compound	symmetry	functional	estimated band gap [eV]
BeCd₂O₃	Pmc2₁, orthorhombic	ML-DFT-HSE06	1.9
Ba3SrBe8O12	P-1	ML-HSEsol	5.8
MgHg2PbI2N2	C2/m	ML-DFT-HSE06	2.1
CuAu31S16	R-3m	ML-G0W0 with spin-orbit coupling	2.4